Machine-learning estimates, not calculations

At the estimated HSE06 level, a complex of Br at an O site and a Cu_i interstitial in monoclinic HfO2 (P21/c) shows an association energy for Br_O(-1) + Cu_i(-1) → Br_O–Cu_i(-2) of 0.68 eV.

At the ML-HSE06 level, a Be atom at an interstitial site next to an extra, interstitial H atom in silicon shows a binding energy (positive if they attract) (Be_i(0) + H_i(+1) → Be_i–H_i(+1)) of 1.75 eV.

According to estimated HSE06, a Be atom at an interstitial site beside I substituting for Se in cubic ZnSe has a complex binding energy, I_Se(+1) + Be_i(0) → I_Se–Be_i(+1) of 0.22 eV.

At the surrogate HSE06 level, Al on Hf's site next to a vacancy of Hf in HfZrO4 (Pc) (an ordered alloy) shows a defect-pair binding energy for Al_Hf(-1) + v_Hf(0) → Al_Hf–v_Hf(-1) of 0.96 eV.

At the ML-predicted HSE06 level, the Mg_Ga substitutional defect and substitutional As on the O site on neighbouring sites in beta-Ga2O3 (C2/m) shows a fixed-charge binding energy (q = +4) of 2.56 eV.

According to ML-HSE06, the nearest-neighbour pair of an interstitial Mn atom and one Ti atom in place of a host Si atom in β-Si3N4 has an energy lowering upon pairing, Ti_Si(-1) + Mn_i(-1) → Ti_Si–Mn_i(-2) of 0.61 eV.

According to ML-predicted HSE06, a vacancy left by a missing O atom with one Cl atom in place of a host O atom as its nearest neighbour in wurtzite BeO has an association energy for Cl_O(+1) + v_O(0) → Cl_O–v_O(+1) of 0.34 eV.

According to estimated HSE06, a complex of I at an O site and a Ni_i interstitial in fluorite CeO2 has a complex binding energy for total charge +2 of 0.26 eV.

According to estimated HSE06, the 1NN complex of the Zn_B substitutional defect with a single Re atom replacing B in h-BN (P63/mmc) has an energy lowering upon pairing, Re_B(0) + Zn_B(-1) → Re_B–Zn_B(-1) of 0.65 eV.

According to surrogate HSE06, lithium replacing a gallium atom paired with a tantalum atom occupying a gallium site in wurtzite GaN (P63mc) has a binding energy (attraction positive) for Li_Ga(-1) + Ta_Ga(+2) → Li_Ga–Ta_Ga(+1) of 1.4 eV.

At the ML-estimated HSE06 level, the Ag_Si-Br_C complex in 3C-SiC (F-43m) shows a binding energy for Ag_Si(-1) + Br_C(+3) → Ag_Si–Br_C(+2) of 2.6 eV.

At the ML-estimated HSE06 level, B on the Si site next to W on the Hf site in zircon-type HfSiO4 shows a binding energy at E_F = the conduction band's bottom of -1.27 eV.

According to ML-estimated HSE06, the first-neighbour pair formed by Cl occupying one O site and Co at an interstitial site in α-Al2O3 (R-3c) has a complex binding energy, Cl_O(+1) + Co_i(+3) → Cl_O–Co_i(+4) of -1 eV.

According to surrogate HSE06, the Sb-on-Al substitution next to the La-on-Al substitution in wurtzite AlN has a fixed-charge binding energy for La_Al(0) + Sb_Al(-1) → La_Al–Sb_Al(-1) of 0.45 eV.

At the ML-HSE06 level, an interstitial O atom with an interstitial Co atom as its nearest neighbour in monoclinic ZrO2 shows an association energy for Co_i(+1) + O_i(-2) → Co_i–O_i(-1) of 0.74 eV.

According to estimated HSE06, Fe on Si's site next to a vacancy of O in α-quartz SiO2 has a pair binding energy for a Fermi level at the conduction band's bottom of 0.69 eV.

At the surrogate HSE06 level, an interstitial Ga atom and an interstitial Na atom side by side in zinc-blende GaAs shows a binding energy, neutral complex from neutral partners of 0.21 eV.

According to ML-HSE06, Mg on Zn's site next to N on O's site in wurtzite ZnO has an energy lowering upon pairing, Mg_Zn(0) + N_O(-1) → Mg_Zn–N_O(-1) of -0.16 eV.

At the ML-predicted HSE06 level, La at a site normally held by Mo adjacent to a single O atom replacing S in 2H-MoS2 (P63/mmc) shows a neutral complex dissociation energy of 0.88 eV.

According to ML-HSE06, the Se-on-P substitution immediately neighbouring In at a site normally held by Ga in zinc-blende GaP has a binding energy (positive if they attract) (In_Ga(0) + Se_P(+1) → In_Ga–Se_P(+1)) of 0.03 eV.

At the ML-predicted HSE06 level, a complex of the Hf_Zn substitutional defect and Ba substituting for In at nearest-neighbour separation in InGaZnO4 (P2/m) (an ordered alloy) shows a pair binding energy (Ba_In(-1) + Hf_Zn(+2) → Ba_In–Hf_Zn(+1)) of 0.68 eV.

At the surrogate HSE06 level, the Ag_Ti-Y_Ti complex in antiferrodistortive SrTiO3 shows a stabilization energy of the pair in Ag_Ti(-3) + Y_Ti(-1) → Ag_Ti–Y_Ti(-4) of -0.25 eV.

According to ML-predicted HSE06, S occupying one Te site with Sr at a site normally held by Zn as its nearest neighbour in zinc-blende ZnTe has a binding energy (positive if they attract) (S_Te(0) + Sr_Zn(0) → S_Te–Sr_Zn(0)) of 0.45 eV.

According to estimated HSE06, As on Y's site next to F on O's site in cubic Y2O3 (Ia-3) has an energy lowering upon pairing, As_Y(+2) + F_O(+1) → As_Y–F_O(+3) of 0.12 eV.

At the ML-predicted HSE06 level, the complex formed by a substitutional selenium atom and a vanadium interstitial in cubic diamond (carbon) shows a pairing energy for p-type limit, EF = Ev (positive if bound) of -2.81 eV.

At the ML-estimated HSE06 level, B occupying one In site in the first coordination shell of Mg on the In sublattice in zinc-blende InP shows an energy released by the reaction B_In(0) + Mg_In(-1) → B_In–Mg_In(-1) of 0.02 eV.

At the estimated HSE06 level, the C_Si-Ta_Ge pair in zinc-blende SiGe (F-43m) (an ordered alloy) shows a binding energy (Fermi level at the valence band's top) of 0.2 eV.

According to ML-predicted HSE06, Ta on the In sublattice and the Al-on-In substitution on neighbouring sites in bixbyite In2O3 (Ia-3) has a binding energy (positive if they attract) (between neutral defects) of 0.11 eV.

According to surrogate HSE06, the 1NN complex of a single F interstitial with K substituting for Ca in fluorite CaF2 has a binding energy (positive if they attract) (K_Ca(-1) + F_i(-1) → K_Ca–F_i(-2)) of -0.05 eV.

At the ML-predicted HSE06 level, the Se_O-Ti_Ge pair in rutile GeO2 shows a binding energy for all-neutral constituents of -0.11 eV.